# Learned estimates of DFT results for materials that may not exist (not calculations)

Calculations on the (1 1 2) surface of GeMn2Ni2Rh2Sn [Pmmm, no. 47] with ML-RPBE yield an E_ad of C using RPBE of 2.3 eV. With ML-r²SCAN, we obtain for KNa2 [P63/mmc, no. 194] a resistivity ρ at 300 K of 11 μΩ cm. With ML-r²SCAN+rVV10 with HSE06 band edges, we obtain for interstitial Pd in PdS2 [R-3m] (remark: further charges may be stable) a (+1/0) charge transition level above the VBM of 0.7 eV. With ML-r²SCAN+U, we obtain for As2BaMoO8 [C2/m, no. 12] a conduction-band effective mass of 8 m0. Calculations on Ag2BaZr2 [Cmmm, no. 65] with ML-r²SCAN yield a predicted energy gap of 0.0 eV. With ML-r²SCAN+rVV10, we obtain for GaPO4(01−12) (berlinite type) with a Rh(001) overlayer (remark: this method failed a lab check) an interfacial work of separation of 1.2 J/m². With ML-r²SCAN, we obtain for Ba2BiLuS6 [R-3, no. 148] (remark: without LO-TO splitting) a top zone-centre optical mode of 362 1/cm. With ML-r²SCAN, we obtain for the a-SiO2/a-HfO2 interface with Ge–Sm oxide interlayer (cation ratio 75:25) (remark: a learned potential made the glass; this method failed a lab check; the HfO2 is largely crystalline) a threshold-voltage change (ΔV_TH) of -0.17 V.